Output of a DFT surrogate for possibly hypothetical materials

Calculations on RbKTlCl3 [P2_1/m] with ML-r2SCAN+rVV10 yield a mean electron effective mass of 0.94 m_e.

With ML-r2SCAN+rVV10, we obtain for RuAl (110) deposited on Ta2C (0001) (anti-CdI2 type) (remark: this method failed a lab check) a work of separation of 5.36 J/m².

Calculations on La8RhIn2 [C2/m] with ML-r2SCAN yield a bulk modulus of 37.5 GPa.

Calculations on a Ta2C (0001)/AlN (10-10) stack, coincidence cell 2 with ML-r2SCAN+rVV10 with HSE06 band edges (remark: this method failed a lab check) yield an electron barrier of 2.53 eV.

Calculations on Lu2RuAl (104) [P4/mmm] with ML-r2SCAN yield a surface energy of 1.58 J/m2.

Calculations on antimony replacing tin (Sb_Sn) in Cd2SnSiAs4 [I-4] with ML-HSE06 (remark: further charges may be stable) yield a transition level above valence band (+1/0) of 0.91 eV.

With ML-r2SCAN with hybrid band edges, we obtain for amorphous Nb0.8Y0.2O2.3 on monolayer MoS2 (remark: a learned potential made the glass; this method failed a lab check) an electron barrier of 0.77 eV.

With ML-r2SCAN+rVV10 with HSE06 band edges, we obtain for the tetragonal PbTiO3 (100)/SnO2 (100) heterojunction, coincidence cell 2 a valence offset (film less substrate) of 1.51 eV.

With ML-r2SCAN on a learned potential's paths, we obtain for Ca migration by the interstitial mechanism in CaAl2O4 [Pnma] (charge: 2, path: the easiest) a migration barrier of 2.50 eV.

Calculations on SmTa7O12 [Pmmn] with ML-DD-r2SCANH with spin-orbit coupling (remark: 4f levels left out) yield a predicted band gap of 1.31 eV.

With ML-r2SCAN+U, we obtain for CaMn3(CO3)4 [R32] a mean electron effective mass of 2.20 m_e.

With ML-r2SCAN, we obtain for a RhGe/Si (111) Schottky junction an interface energy of 0.10 J/m².

With ML-r2SCAN, we obtain for the (201) surface of K2TeO4 [Pnma] (from the bulk band edges) an ionization energy of 6.59 eV.

Calculations on Al3SiCN3 [Cmc2_1] with ML-r2SCAN yield a bulk modulus of 213 GPa.

With ML-HSE06 + SOC, we obtain for AlP/Al0.375Ga0.625As0.75P0.25 (substrate: InP(001)) (remark: this method failed a lab check) an electron barrier from the first layer into the second of 0.40 eV.

With ML-G0W0 with spin-orbit coupling, we obtain for GeSi3Te8 [P3_221] a predicted band gap of 1.25 eV.

With ML-r2SCAN, we obtain for BaRhVO6 [P312] (300 K) an isotopically pure lattice thermal conductivity of 2.63 W/(m K).

With ML-HSE06, we obtain for Sr3Al2SiSnSe9 [P1] an electronic permittivity of 5.90.

Calculations on HfNb2VC3N (102) [P4/mmm] with ML-r2SCAN yield a surface energy of 1.70 J/m2.

Calculations on ZrNb2Si3Bi3 [Pmm2] with ML-PBEsol yield a bulk modulus of 107 GPa.

With ML-HSE06, we obtain for Sc2PtSi2 [P4/mbm] a predicted band gap of 0.00 eV.

Calculations on Ba3Sr9Sn12N16 [P-4m2] with ML-r2SCAN yield a bulk modulus of 63 GPa.

Calculations on a bcc W (100)/Rb2S5 (001) stack with ML-r2SCAN+rVV10 with HSE06 band edges (remark: this method failed a lab check) yield an electron barrier of 1.48 eV.

Calculations on Ca3YAl7Ag2P3Pd4 [R-3m] with ML-r2SCAN yield a bulk modulus of 92 GPa.

With ML-r2SCAN, we obtain for Ti2CrPt (101) [P4/mmm] a work function of 3.77 eV.

Calculations on Mg16Te3Se9S4 [P-6m2] with ML-r2SCAN yield a shear modulus of 39.6 GPa.

With ML-r2SCAN, we obtain for a La2Sb/AlGaN2 (0001) Schottky junction an interface energy of 0.42 J/m².

With ML-r2SCAN with hybrid band edges, we obtain for an a-La0.9Sc0.1O1.5 gate dielectric on GaSb (remark: a learned potential made the glass; this method failed a lab check) an electron barrier of 2.31 eV.

Calculations on the AlAs (110)/KrF2 (112) heterojunction with ML-r2SCAN+rVV10 with HSE06 band edges yield a valence offset (film less substrate) of 2.15 eV.

With ML-r2SCAN with HSE06 band edges, we obtain for vanadium replacing tin in Si2Sn3O10 [R-3m] (remark: further charges may be stable) a transition level above valence band (+1/0) of 2.04 eV.

With ML-r2SCAN+rVV10, we obtain for C13H10BrN3O [P-1] a mean electron effective mass of 6.6 m_e.

Calculations on YCuW2O8 [P2/c] with ML-HSE06 (remark: without LO-TO splitting) yield a highest zone-center phonon frequency of 914 cm-1.